Approximate values: calculated results with some random noise added.

Applied to AlAs/In0.125Ga0.875P on GaAs(001), approximate HSE06+SOC gives the valence band offset ΔE_v (positive if lower in the second layer) as about -0.28 eV.
For the InP/In0.375Ga0.625As0.875P0.125 interface, strained to InP (001), we find the approximate HSE06+SOC valence band offset ΔE_v (positive if lower in the second layer) to be about -0.57 eV.
Based on approximate HSE06+SOC, the valence band offset ΔE_v (positive if lower in the second layer) for the AlP/AlAs interface, strained to AlP (001) is estimated at -0.77 eV.
The approximate HSE06+SOC data give the valence band offset ΔE_v (positive if lower in the second layer) for the InGaP (93.75% In)/Cd0.9375Mg0.0625S0.9375Te0.0625 interface, strained to InP (110) as 0.75 eV.
System: the SiGe (90.625% Ge)/AlGaAs (25% Al) interface, strained to Al0.25Ga0.75As (110); functional: approximate HSE06+SOC; valence band offset ΔE_v (positive if lower in the second layer): 0.90 eV.
Note on the InAlP (68.75% In)/InAsP (6.25% P) interface, strained to InP (001): valence band offset ΔE_v (positive if lower in the second layer) with approximate HSE06+SOC is about -0.52 eV.
